Machine-learning estimates, not calculations

NdPt2(110) (Fd-3m) grown on Lu2WO6(101) (P2/c) by ML-estimated r²SCAN+rVV10 (remark: this method failed a lab check: work of separation) -> work of separation 2.08 J/m²